Machine-learning estimates, not calculations

{"formula": "4H-silicon carbide", "sg": "P6₃mc, hexagonal", "case": "pair made of a vanadium-for-C substitution and a P-for-Si substitution", "xc": "surrogate HSE", "remark": "shallow levels aren't counted", "transition level above valence band (+2/+1) [eV]": 1.21}
{"formula": "monoclinic HfO2", "sg": "P21/c", "case": "Li on Hf's site next to Mg on Hf's site", "xc": "estimated HSE", "remark": "shallow levels aren't counted", "transition level above valence band (-3/-5) [eV]": 2.49}